Approximate values from a learned model for possibly hypothetical materials (not calculations)

Li3Bi7S12 in C2/m was studied in ML-r2SCAN, where its electronic part of the relative permittivity at the r²SCAN level equals 10.8.

CsY(SeO4)2 in P-3 was studied in ML-r2SCAN, where its high-frequency dielectric constant ε∞ equals 2.54.

Within ML-r2SCAN, Cu2CdSiSe4 in I-42m is found to have a high-frequency dielectric constant ε∞ of 8.5.

CaScON in P4/mmm was studied in ML-r²SCAN and PBEsol+U, where its high-frequency dielectric constant ε∞ equals 8.1.

Within ML-r²SCAN and r²SCAN+rVV10, LuTeCl in Pmmn is found to have a high-frequency dielectric constant ε∞ of 5.55.

Within ML-r2SCAN, Y9Al9V8H2O40 in P-1 is found to have a high-frequency dielectric constant ε∞ of 4.76.

Within ML-r²SCANh, tricalcium disilicate (Ca3Si2O7) in P-1 is found to have a high-frequency dielectric constant ε∞ of 2.73.

Within ML-r2SCAN, ScPaS4 in P1 is found to have an electronic part of the relative permittivity at the r²SCAN level of 8.9.

Within ML-r²SCAN and r²SCAN+rVV10, Ba3Ca6GeS11 in Fdd2 is found to have a high-frequency dielectric constant ε∞ of 4.76.

BiSbSe4 in Ibca was studied in ML-HSE06, where its high-frequency dielectric constant ε∞ equals 12.7.

Within ML-r²SCAN+U and HSE06, Bi3CrO7 in P2 is found to have a high-frequency dielectric constant ε∞ of 6.74.

Within ML-r²SCAN and HSE06, PbTaO3F in P21/c is found to have a high-frequency dielectric constant ε∞ of 4.20.